Machine-learning estimates, not calculations

| crystal | space group | system | theory | neutral binding energy [eV] |
|---|---|---|---|---|
| HfO2 | Pca21 | F replacing an O atom next to Nb on the Hf site | surrogate HSE06 | 1.42 |